Tc in the Cu matrix (T = 600 K); ML-r²SCAN; free energy of solute segregation to grain boundaries -0.3 eV
Pt in the W matrix (T = 700 K); ML-r²SCAN; free energy of solute segregation to grain boundaries -1.7 eV
Cd in the Cu matrix (T = 650 K); ML-r²SCAN; free energy of solute segregation to grain boundaries -0.5 eV
Br in Au at 550 K; ML-r²SCAN; free energy of solute segregation to grain boundaries -0.6 eV
Hf in Al at 800 K; ML-r²SCAN; free energy of solute segregation to grain boundaries -0.3 eV
Cr in the Cu matrix (T = 450 K); ML-r²SCAN; free energy of solute segregation to grain boundaries -0.3 eV
Ru in an hcp Co matrix (T = 900 K); ML-r²SCAN; free energy of solute segregation to grain boundaries -0.2 eV
Tl in the Cu matrix (T = 650 K); ML-r²SCAN; free energy of solute segregation to grain boundaries -0.7 eV
Br in the Cu matrix (T = 500 K); ML-r²SCAN; free energy of solute segregation to grain boundaries -1.2 eV
Ga in an hcp Co matrix (T = 500 K); ML-r²SCAN; free energy of solute segregation to grain boundaries -0.2 eV
Rh in Cu at 500 K; ML-r²SCAN; free energy of solute segregation to grain boundaries -0.1 eV
Y in Al at 450 K; ML-r²SCAN; free energy of solute segregation to grain boundaries -0.9 eV
Sb in the Co matrix (T = 850 K); ML-r²SCAN; free energy of solute segregation to grain boundaries -0.7 eV
Cr in the Ti matrix (T = 500 K); ML-r²SCAN; free energy of solute segregation to grain boundaries -0.2 eV
Cd in Ir at 750 K; ML-r²SCAN; free energy of solute segregation to grain boundaries -0.8 eV
O in the Al matrix (T = 900 K); ML-r²SCAN; free energy of solute segregation to grain boundaries -0.3 eV